Estimated by a model fitted to DFT

When Immm K2PtS2(011) on R-3m KLaO2(10-14) is calculated with ML-estimated r2SCAN+rVV10, the work of separation is 0.4 J/m².
We ran ML-estimated r2SCAN+rVV10 on Al(001) in contact with TiSi-terminated Ti5Si3(0001) (remark: this method has passed no lab check, and failed one on pairs that react) and found that its work of separation is 2.4 J/m².
We ran ML-estimated r2SCAN+rVV10 on I41md NbAs(001) on Pnma NiSi(111) and found that its work of separation is 4.4 J/m².
We ran ML-estimated r2SCAN+rVV10 on a cubic SrMg(111)/cubic TiC(100) junction and found that its work of separation is 1.6 J/m².